Estimates, from a fitted model

# ML-estimated formation enthalpy [eV/atom]; ML-estimated Debye temperature θ_D [K]; ML-estimated shear modulus [gigapascals]; ML-estimated thermal conductivity κ [W/(m K)]
InSmS₃, -1.5 274 31.5 1.12
CsClO₂, -0.9 156 7.3 1.15
RbIF₄, -2.0 162 7.9 0.69
Cu₄FeY, -0.14 317 45.1 18.6
Eu₃Li₆Sb₂P₃Ga, -1.0 290 32.6 2.34
Gd2Au, -0.64 170 22.7 8.1
GaH6PO7 (space group Pbca), -1.6 444 22.4 1.60
Co₃La₇, -0.12 155 11.9 0.83
Ag₅VGe₂O₉, -1.2 247 19.5 0.69
NbP₀.₁₉₃₈N₀.₇₇₅₂, -1.1 465 146 25.5
BrCl, -0.12 128 4.62 1.24
Ni₂NbGe, -0.43 235 46.9 10.0
ScBr₃, -2.0 165 10.0 1.70
Fe₁.₃₃Al₀.₆₇O₃, -2.3 666 86 9.5
La0.22Sr0.78Pb3 (space group P63/mmc), -0.44 135 16.7 12.0
Au₃Sc, -0.63 217 43.8 52
Li₄Cl (space group Pm-3m), -0.8 369 9.4 38.2
Pb₄Rh₂Co₂Gd₅, -0.56 192 32.2 3.51
GeSb₂S₄, -0.31 223 16.9 1.04
CuPO₅H₃ (space group P-1), -1.5 424 25.1 2.92
Sc3VRu3Rh, -0.61 366 71 32.2
CsPF₆, -3.0 175 6.2 1.27
NaTeAsO, -1.0 188 11.5 1.29
As₂Na₃, -0.52 260 14.3 1.34